Approximate values from a learned model for known or invented materials (not first-principles results).

Crystal  Space group  System  Theory  Remark  Result
Sm6V7Si15Mo2Pd9  P3m1  -  ML-r²SCAN  -  ΔEf -0.7 eV per atom
(101)-oriented Bi3S4Cl surface  P21/m  -  ML-r²SCAN  -  surface energy 0.2 J/m²
Cd4V2O9  P21  native Cd interstitial  ML-HSE  further charges may be stable  (0/+) thermodynamic transition level above the valence band edge 3.0 eV
amorphous W36Ga30In26Sn8 oxide  -  -  ML-r2SCAN+rVV10  a learned potential made the glass  elastic modulus (E) 68 GPa
In2CuSb2Pd2Au4  Pm  -  ML-r²SCAN  -  predicted electronic band gap 0.0 eV
Rb4ThMo4O16  C2/c  Y on Th's site  ML-DD-RSH-CAM  further charges may be stable  (-/0) thermodynamic transition level above the valence band edge 2.7 eV
Fm-3m Ni (110)/P42/mnm TaO2 (101), fit 3  -  -  ML-r2SCAN+rVV10  this method failed a lab check  work of separation 2.8 J/m²
Cs2Rb4Hf3Cl12F6  P2/c  -  ML-r²SCAN  without LO-TO splitting  highest phonon wavenumber at q = 0 (without LO–TO splitting) 546 cm-1
Pd  Fm-3m  dilute Tl solute  ML-r²SCAN  -  solution energy relative to the elemental solute -0.9 eV
glassy Ge23As21Sb29Se27 (at.%)  -  -  ML-r2SCAN with HSE06's shift  a learned potential made the glass; this method failed a lab check  predicted Tauc optical gap 0.5 eV
Fm-3m NaBr (100) on a P2/c Lu2WO6 (001) substrate  -  -  ML-r2SCAN+rVV10 with HSE06 band edges  -  valence band offset ΔEv (positive if lower in the substrate) 0.6 eV
(11-20)-oriented BeCd4Te5 surface  R3m  from the bulk band edges  ML-r2SCAN+rVV10  -  ionisation energy 5.4 eV
ZrRh2Ag  P4/mmm  -  ML-r²SCAN  -  ΔEf -0.6 eV per atom
BiSi7O15F  P1  -  ML-HSE  -  ΔEf -2.7 eV per atom
amorphous Hf46Zr30Ta16Al8 oxide  -  -  ML-r2SCAN+rVV10  a learned potential made the glass  mass density 7.7 g cm⁻³
Ti13C12Bi  P3m1  -  ML-r²SCAN  -  bulk modulus 216 GPa